Formula  Space group  Case  Functional  Remark  Result
AlLa6N3Cl6F4  Ibam  -  ML-DFT-HSE06  -  high-frequency dielectric constant 4.2
amorphous BaTiO3/1L MoTe2 interface  -  -  ML-r2SCAN with hybrid band edges  a learned potential made the glass; this method failed a lab check  ΔEc (barrier for electrons) 2.7 eV
P42/mnm SnO2(110) on P63mc CdSe(10-10)  -  -  ML-r2SCAN+rVV10 with HSE06 band edges  -  valence-band offset (SnO2 minus CdSe) -2.2 eV
Pt2Co2V  Cmcm  neutral vacant vanadium site, V-rich conditions  ML-DFT-r2SCAN  -  E_f 2.5 eV
1L PdSe2 on a Sn(101) electrode  -  -  ML-r2SCAN+rVV10  -  work of adhesion W_adh for rigid separation 0.6 J m⁻²
OsAsGa (100)  P213  -  ML-RPBE  -  DFT-RPBE adsorption energy E_ads of H -0.4 eV
IrSn on InAs(001)  -  -  ML-DFT-r2SCAN  -  interfacial energy 0.8 J m⁻²
I4/mmm Hf3Te2(001) on Cmc21 Bi2GeO5(100)  -  -  ML-r2SCAN+rVV10  this method failed a lab check  W_sep 0.4 J m⁻²
GaNaTe2  Pmc21  -  ML-DFT-r2SCAN  -  high-frequency dielectric constant 6.4
Zn12Te3Se9S2  Pmmn  Be on Zn's site  ML-DFT-HSE06  further charges may be stable  acceptor ionization energy (−/0) 2.0 eV
TiN(001) on MgWO4(010)  -  -  ML-r2SCAN+rVV10  this method failed a lab check  W_sep 0.8 J m⁻²
PbSe2O5 (001)  C2/c  from the bulk band edges  ML-DFT-r2SCAN  -  E_vac − E_VBM 6.1 eV
1L SnO on a Pd(110) electrode  -  -  ML-r2SCAN+rVV10 with HSE06 band edges  this method failed a lab check  Schottky barrier height for electrons 2.2 eV
VGdSeO6  P-31c  -  ML-r2SCAN+U and HSE06  -  low-frequency dielectric constant 32
ZnWO4(110) (P2/c) with a CdTe(110) (F-43m) overlayer  -  -  ML-r2SCAN+rVV10  this method failed a lab check  W_sep 0.4 J m⁻²
Nb3Si(110) (P42/n) on top of CuBS2(101) (I-42d)  -  -  ML-r2SCAN+rVV10 with HSE06 band edges  this method failed a lab check  Schottky barrier height for electrons 1.3 eV